Y₂AgAuO₄ [P6̄m2, #187], cobalt substituting for yttrium; ML-r²SCAN with HSE06 band edges (remark: further charges may be stable); transition level above valence band (+1/0) 0.48 eV
ordered MgTe₀.₇₅S₀.₂₅ [Pmn2₁, #31], zinc substituting for magnesium; ML-r²SCAN+rVV10 with HSE06 band edges (remark: further charges may be stable); transition level above valence band (+1/0) 0.07 eV
YScO3 [Pnma], Hg on O's site; ML-r²SCAN with HSE06 band edges (remark: further charges may be stable); transition level above valence band (+1/0) 3.65 eV
BaAgTeF [P4/nmm, #129], iron substituting for silver; ML-r²SCAN+rVV10 with HSE06 band edges (remark: further charges may be stable); transition level above valence band (+1/0) 1.15 eV
SrAg₂GeS₄ [Ama2, #40], fluorine substituting for sulfur; ML-DD-RSH-CAM (remark: further charges may be stable); transition level above valence band (+1/0) 1.54 eV
ZnSc2S4 [Imma], Sc on Zn's site; ML-DD-RSH-CAM (remark: further charges may be stable); transition level above valence band (+1/0) 2.14 eV
ordered Mg₀.₅Cd₀.₅Sb₂ [C222₁, #20], tellurium substituting for antimony; ML-r²SCAN with HSE06 band edges (remark: further charges may be stable); transition level above valence band (+1/0) 0.95 eV
AgSnO(AsO₄) [C2/c, #15], bismuth substituting for oxygen; ML-r²SCAN with HSE06 band edges (remark: further charges may be stable); transition level above valence band (+1/0) 1.39 eV
CsNaSe [Pnma], interstitial Se; ML-r²SCAN+rVV10 with HSE06 band edges (remark: further charges may be stable); transition level above valence band (+1/0) 0.43 eV
K₂BaP₄O₁₂ [I4̄, #82], native potassium interstitial; ML-DD-RSH-CAM (remark: further charges may be stable); transition level above valence band (+1/0) 8.97 eV
Ba₅SnTe₆ [C2/m, #12], iodine substituting for tellurium; ML-HSE06 (remark: further charges may be stable); transition level above valence band (+1/0) 2.31 eV
Ti₂GeO₄F₂ [P1, #1], fluorine vacancy; ML-DD-RSH-CAM (remark: further charges may be stable); transition level above valence band (+1/0) 3.25 eV